ML-r2SCAN with HSE06 band edges gives the SiGe(001)–Pd3B interface (remark: this method failed a lab check) an electron barrier of 0.74 eV. ML-r2SCAN with HSE06 band edges gives the GaP(110)–PdGa interface (remark: this method failed a lab check) an electron barrier of 1.40 eV. ML-r2SCAN with HSE06 band edges gives the α-Ga2O3(0001)–ErZn12 interface (remark: this method failed a lab check; 4f levels left out) an electron barrier of 0.51 eV. ML-r2SCAN with HSE06 band edges predicts that the InAlP2(001)–YC2 interface (remark: this method failed a lab check) has an electron barrier of 0.90 eV. ML-r2SCAN with HSE06 band edges gives the Si(111)–YRh interface (remark: this method failed a lab check) an electron barrier of 0.34 eV. ML-r2SCAN with HSE06 band edges predicts that the SiGe(110)–Pt3Zn interface (remark: this method failed a lab check) has an electron barrier of 0.83 eV. ML-r2SCAN with HSE06 band edges predicts that the 4H-SiC(0001)–Sr5Ge3 interface (remark: this method failed a lab check) has an electron barrier of 1.02 eV. ML-r2SCAN with HSE06 band edges gives WIr3 on 6H-SiC(000-1) (remark: this method failed a lab check) an electron barrier of 0.86 eV. ML-r2SCAN with HSE06 band edges gives the GaN(0001)–LaCu2 interface (remark: this method failed a lab check) an electron barrier of 0.73 eV. ML-r2SCAN with HSE06 band edges gives the β-Ga2O3(100)–ErPt2 interface (remark: this method failed a lab check; 4f levels left out) an electron barrier of 0.24 eV. ML-r2SCAN with HSE06 band edges gives the ZnTe(001)–NbAl3 interface (remark: this method failed a lab check) an electron barrier of 1.01 eV. ML-r2SCAN with HSE06 band edges gives the Si(111)–Ta3Sn interface, with Er segregation (remark: this method failed a lab check; 4f levels left out) an electron barrier of 0.25 eV. ML-r2SCAN with HSE06 band edges predicts that PdGa5 on Si(111), with segregated As (remark: this method failed a lab check) has an electron barrier of 0.51 eV. ML-r2SCAN with HSE06 band edges predicts that the AlAs(110)–ScNiSi interface (remark: this method failed a lab check) has an electron barrier of 0.70 eV. ML-r2SCAN with HSE06 band edges gives the 3C-SiC(110)–PtSb interface (remark: this method failed a lab check) an electron barrier of 0.69 eV. ML-r2SCAN with HSE06 band edges gives the GaSb(001)–NbCrN interface (remark: this method failed a lab check) an electron barrier of 0.35 eV. ML-r2SCAN with HSE06 band edges gives TiPt3 on β-Ga2O3(010) (remark: this method failed a lab check) an electron barrier of 0.47 eV. ML-r2SCAN with HSE06 band edges predicts that the AlGaSb2(110)–PtSn4 interface (remark: this method failed a lab check) has an electron barrier of 0.52 eV. ML-r2SCAN with HSE06 band edges predicts that the SiGe(110)–CoSi interface (remark: this method failed a lab check) has an electron barrier of 0.72 eV. ML-r2SCAN with HSE06 band edges predicts that the ZnSe(110)–IrGa interface (remark: this method failed a lab check) has an electron barrier of 0.98 eV. ML-r2SCAN with HSE06 band edges predicts that the Si(001)–ScB12 interface, with F segregation (remark: this method failed a lab check) has an electron barrier of 0.38 eV. ML-r2SCAN with HSE06 band edges gives the ZnS(001)–NbNi3 interface (remark: this method failed a lab check) an electron barrier of 1.20 eV. ML-r2SCAN with HSE06 band edges gives Ti5Te4 on AlGaN2(000-1) (remark: this method failed a lab check) an electron barrier of 1.60 eV. ML-r2SCAN with HSE06 band edges predicts that the AlN(10-10)–Ti2In5 interface (remark: this method failed a lab check) has an electron barrier of 2.34 eV. ML-r2SCAN with HSE06 band edges gives the AlSb(110)–YIn interface (remark: this method failed a lab check) an electron barrier of 0.71 eV. ML-r2SCAN with HSE06 band edges gives the c-BN(001)–Nb3In interface (remark: this method failed a lab check) an electron barrier of 3.42 eV. ML-r2SCAN with HSE06 band edges predicts that the AlGaAs2(001)–Zr2Pd interface (remark: this method failed a lab check) has an electron barrier of 0.73 eV. ML-r2SCAN with HSE06 band edges predicts that the c-BN(110)–AuGa2 interface (remark: this method failed a lab check) has an electron barrier of 2.32 eV. ML-r2SCAN with HSE06 band edges predicts that the ZnO(10-10)–Mg2Au interface (remark: this method failed a lab check) has an electron barrier of -0.17 eV. ML-r2SCAN with HSE06 band edges gives Cr3Si on diamond(110) (remark: this method failed a lab check) an electron barrier of 4.18 eV. ML-r2SCAN with HSE06 band edges gives V3B2 on Si(001), with segregated Pt (remark: this method failed a lab check) an electron barrier of 0.59 eV. ML-r2SCAN with HSE06 band edges gives the InAlAs2(001)–Ru2P interface (remark: this method failed a lab check) an electron barrier of 0.55 eV.